Estimated by a model fitted to DFT

| Crystal | Functional | Remark | Result |
|---|---|---|---|
| cubic CsPbF₃(110)/monoclinic SrBi₂O₄(100) stack | estimated r2SCAN+rVV10 | - | work of separation (WoS) 0.22 J/m² |
| WC-type MoP(0001)/rhombohedral CsICl₂(10-11) stack | estimated r2SCAN+rVV10 | this method failed a lab check: work of separation | work of separation (WoS) 2.3 J/m² |
| orthorhombic Ru₅Si₃(100)/trigonal Sc₂C(0001) stack | estimated r2SCAN+rVV10 | - | work of separation (WoS) 3.92 J/m² |
| orthorhombic Zn₂SnO₄(101) [spinel (111)]/trigonal HfS₂(0001) stack | estimated r2SCAN+rVV10 | - | work of separation (WoS) 0.53 J/m² |
| Sc(0001) on GaN(11−20) (wurtzite structure) | estimated r2SCAN+rVV10 | this method failed its lab check | interfacial cleavage energy 3.44 J/m² |
| Cmcm CaAg(111) on P63/mmc Zn(0001) | estimated r2SCAN+rVV10 | - | work of separation (WoS) 1.5 J/m² |
| Pnnm PtGe2(110) on F-43m VFeSb(100) | estimated r2SCAN+rVV10 | this method failed a lab check: work of separation | work of separation (WoS) 2.27 J/m² |
| Fddd RuAl2(001) on Cccm SrGa2Te4(010) | estimated r2SCAN+rVV10 | - | work of separation (WoS) 0.63 J/m² |
| Cr(110)–monazite-structured LaPO₄(001) interface | estimated r2SCAN+rVV10 | this method failed a lab check: a work of adhesion's change between two substrates | interfacial cleavage energy 1.29 J/m² |
| orthorhombic Zr₂Se(110)/SiO₂(001) (P4₁2₁2) stack | estimated r2SCAN+rVV10 | this method failed a lab check: work of separation | work of separation (WoS) 2.74 J/m² |
| L12 ThRh₃(100)/cubic CsBr(110) stack | estimated r2SCAN+rVV10 | this method failed a lab check: work of separation | work of separation (WoS) 0.78 J/m² |
| Sc(0001)–Sc-ended aluminium diboride-structured ScB₂(0001) interface | estimated r2SCAN+rVV10 | this method has passed no lab check, and failed one on pairs that react | interfacial cleavage energy 2.77 J/m² |
| orthorhombic Ti₆Ge₅(011)/hexagonal Hf₅Ge₃(10-11) stack | estimated r2SCAN+rVV10 | - | work of separation (WoS) 3.43 J/m² |
| hexagonal Zr₅Si₃(10-10)/cubic InSb(110) stack | estimated r2SCAN+rVV10 | this method failed a lab check: work of separation | work of separation (WoS) 2.03 J/m² |
| CsCl-type LiTl(100)/cubic Mo₃Si(111) stack | estimated r2SCAN+rVV10 | - | work of separation (WoS) 2.34 J/m² |
| monoclinic Nb₆C₅(021)/thortveitite-type Lu₂Si₂O₇(110) stack | estimated r2SCAN+rVV10 | this method failed a lab check: work of separation | work of separation (WoS) 1.42 J/m² |